Estimated by a model fitted to DFT

## P6/mmm ZrB2(10-11) on P42/mnm RuO2(110)
surrogate r2SCAN+rVV10 results
ideal work of separation (W_sep): 3.16 J/m2

## F-43m ZnS(111)B on P-3m1 Tm2O2S(0001)
surrogate r2SCAN+rVV10 results
ideal work of separation (W_sep): 0.48 J/m2

## FeCo(110)/Ni3Ge(100) stack
surrogate r2SCAN+rVV10 results
ideal work of separation (W_sep): 4.61 J/m2

## P4132 Ta3Al2C(110) on Cmcm LaRh(010)
surrogate r2SCAN+rVV10 results
ideal work of separation (W_sep): 2.61 J/m2

## ScRh3(100)/LiF(100) stack
surrogate r2SCAN+rVV10 results
remark: this method failed a lab check: work of separation
ideal work of separation (W_sep): 0.85 J/m2

## Pm-3m ThRh3(111) on P63/mmc Ti(0001)
surrogate r2SCAN+rVV10 results
ideal work of separation (W_sep): 5.02 J/m2

## P63/mmc La(0001) on I4/mcm RbN3(001)
surrogate r2SCAN+rVV10 results
remark: this method failed a lab check: work of separation
ideal work of separation (W_sep): 0.92 J/m2

## Y2BiO2(101)/VN(100) stack
surrogate r2SCAN+rVV10 results
ideal work of separation (W_sep): 0.99 J/m2